Values estimated by a neural network for possibly hypothetical materials

* orthorhombic TiW2 (space group Fmmm), (111)-oriented surface: ML-r2SCAN meta-GGA vacuum work function 4.28 eV
* monoclinic NaAgAu2Ti2O6 (space group Pm): ML-r2SCAN meta-GGA formation energy from the elements -1.99 eV/atom
* Ti3AlC2/InP(001): ML-r2SCAN meta-GGA areal energy density of the interface -1.02 J/m^2
* MgGeN (space group C2/m), (010) surface: ML-r2SCAN meta-GGA surface energy 0.91 J/m^2
* amorphous Si0.79Ca0.16Y0.05O1.815: ML-r2SCAN+rVV10 (remark: a learned potential made the glass) material density 2.56 g/cm^3
* Ti3C2Cl2/WSSe monolayer (S side down): ML-r2SCAN+rVV10 with HSE06 band edges (remark: this method failed a lab check) electron injection barrier 0.62 eV
* orthorhombic ZnZr6O3 (space group Pmn21): ML-HSE06 hybrid DFT estimated energy band gap 0.00 eV
* trigonal AcFeN2 (space group P3121), nitrogen vacancy: ML-DD-RSH-CAM (remark: further charges may be stable) (+1/0) level relative to the valence band maximum 1.91 eV
* La9Pr6Mg15Be4Ni6 (space group C2/m): ML-r2SCAN meta-GGA plasma frequency 1.92 eV
* junction between BaHf0.5Ge0.5O3 and LaYO3 on Ba0.5Pb0.5Sn0.5Ti0.5O3(001): an ML model of a dielectric-dependent hybrid with spin–orbit coupling (remark: this method failed a lab check) valence-band edge of BaHf0.5Ge0.5O3 above that of LaYO3 -0.30 eV
* cubic VCo2Ga4 (space group Fm-3m), (110)-oriented surface: ML-RPBE H2O adsorption energy using the revised PBE functional of Hammer, Hansen and Nørskov -0.33 eV
* Ta0.8Y0.2O2.3/GaN heterojunction: ML-r2SCAN with hybrid band edges (remark: a learned potential made the glass; this method failed a lab check) electron barrier height 1.41 eV
* HfS2(0001)/Ba2ZrO4(001) stack: ML-r2SCAN+rVV10 (remark: this method failed a lab check) work of separation (WoS) 0.39 J/m^2
* hexagonal Ba3Rh2MoO9 (space group P63/mmc), barium–rhodium anti-site defect pair, charge: 0: ML-r2SCAN meta-GGA formation energy of a close antisite pair 6.18 eV
* ZrO2–W3Ti interface, interfacial oxygen 4.5 nm⁻²: ML-r2SCAN meta-GGA (remark: a learned potential made the glass; this method failed a lab check) effective workfunction Φ_eff 4.01 eV
* Na2S(110)/LaScO3(001) stack, fit 2: ML-r2SCAN+rVV10 (remark: this method failed a lab check) work of separation (WoS) 1.01 J/m^2